CrFe$_{2}$Pt in No. 64 / ML-r²SCAN / electrical resistivity times electron mean free path (ρ·λ) for transport along the best axis: 12.0 ×10⁻¹⁶ Ω m²
CaNiRhGe$_{2}$ in No. 129 / ML-r²SCAN / electrical resistivity times electron mean free path (ρ·λ) for transport along the best axis: 12.7 ×10⁻¹⁶ Ω m²
Mn$_{3}$InCN in No. 164 / ML-r²SCAN / electrical resistivity times electron mean free path (ρ·λ) for transport along the best axis: 19.0 ×10⁻¹⁶ Ω m²
Pt$_{2}$CuHg$_{2}$ in No. 65 / ML-r²SCAN / electrical resistivity times electron mean free path (ρ·λ) for transport along the best axis: 10.3 ×10⁻¹⁶ Ω m²
BaMgPtGa in No. 38 / ML-r²SCAN / electrical resistivity times electron mean free path (ρ·λ) for transport along the best axis: 16.3 ×10⁻¹⁶ Ω m²
Co$_{2}$MnIr$_{5}$ in No. 38 / ML-r²SCAN / electrical resistivity times electron mean free path (ρ·λ) for transport along the best axis: 9.1 ×10⁻¹⁶ Ω m²
Zn3CuAgHg3Te12 in P-1 / ML-r2SCAN+rVV10 / electrical resistivity times electron mean free path (ρ·λ) for transport along the best axis: 45.5 ×10⁻¹⁶ Ω m²
Nd$_{2}$CuS$_{4}$ in No. 11 / ML-r²SCAN / electrical resistivity times electron mean free path (ρ·λ) for transport along the best axis: 19.3 ×10⁻¹⁶ Ω m²